Source of all values: a machine-learned model estimating the named method's output, not calculations or measurements. Some random noise has been added.

The pairing energy for neutral defects (energy released on pairing) that ML-hybrid DFT (HSE06) assigns to an Ag–Sb defect pair (AgSi–SbGe) in zincblende Si0.5Ge0.5 (ordered mixed crystal) is 1.20 eV.
For Al_Si-Pd_i in zinc-blende SiGe (#216, ordered alloy phase), we find the ML-hybrid DFT (HSE06) pairing energy (neutral pair from neutral constituents, positive if bound) to be about 1.3 eV.
[ML-hybrid DFT (HSE06)] The pairing energy (energy released on pairing) for neutral pair from neutral constituents for a Ca dopant on a Ge site neighboring a Be dopant on a Ge site in zinc-blende SiGe (an ordered alloy) is 1.2 eV.
Estimated E$_b$ (neutral pair from neutral constituents, positive = bound) for the (W$_\text{i}$ + Co$_\text{Si}$) complex in zinc blende Si$_{0.5}$Ge$_{0.5}$ (ordered alloy) (ML-hybrid DFT (HSE06)): 2.3 eV.
Applied to Pd on Si's site next to Sr on Si's site in diamond cubic Si (Fd-3m), ML-hybrid DFT (HSE06) gives the binding energy (positive if they attract) (between neutral defects) as 2.17 eV.
